Estimated by a model fitted to DFT

corundum alumina, diffusion of interstitial nitrogen, singly negative | surrogate DFT (r2SCAN) | migration barrier: 1.77 eV
zircon-type hafnium silicate, diffusion of interstitial phosphorus, singly positive | surrogate hybrid DFT (HSE06) | migration barrier: 1.11 eV
diamond-cubic germanium, diffusion of interstitial phosphorus, singly positive | surrogate hybrid DFT (HSE06) | migration barrier: 0.6 eV
β-gallium oxide, diffusion of interstitial carbon, doubly negative | ML-estimated DFT (r2SCAN) | migration barrier: 1.53 eV
rutile germanium dioxide, diffusion of interstitial indium, singly positive | ML-DFT (r2SCAN) | migration barrier: 0.74 eV
4H-silicon carbide, diffusion of interstitial chromium, doubly positive | ML-estimated DFT (r2SCAN) | migration barrier: 3.17 eV
zinc-blende ZnSe, selenium-vacancy-assisted migration of selenium-site arsenic, triply positive | ML-estimated DFT (r2SCAN) | migration barrier: 1.5 eV
AlN (P63mc), Se migration by the vacancy mechanism, wurtzite, on N's site, paired with a vacancy of N, charge +2 | ML-estimated hybrid DFT (HSE06) | migration barrier: 4.8 eV
diamond-cubic silicon, diffusion of interstitial tungsten, net charge 0 | ML-predicted DFT (r2SCAN) | migration barrier: 1.88 eV
zinc-blende gallium antimonide, diffusion of interstitial manganese, singly positive | ML-hybrid DFT (HSE06) | migration barrier: 0.41 eV
wurtzite beryllium oxide, diffusion of interstitial tungsten, doubly positive | surrogate DFT (r2SCAN) | migration barrier: 2.09 eV
zinc-blende indium phosphide, indium-vacancy-assisted migration of indium-site silver, net charge -5 | ML-predicted DFT (r2SCAN) | migration barrier: 1.63 eV
rhombohedral yttrium oxyfluoride, diffusion of interstitial lanthanum, triply positive | ML-predicted hybrid DFT (HSE06) | migration barrier: 2.51 eV
cuprite cuprous oxide, diffusion of interstitial rhenium, triply positive | estimated hybrid DFT (HSE06) | migration barrier: 1.24 eV
rutile titanium dioxide, titanium-vacancy-assisted migration of titanium-site rhenium, triply negative | estimated DFT (r2SCAN) | migration barrier: 2.56 eV
HfO2 (P21/c), Pd migration by the interstitial mechanism, monoclinic, charge +3 | ML-estimated DFT (r2SCAN) | migration barrier: 3.63 eV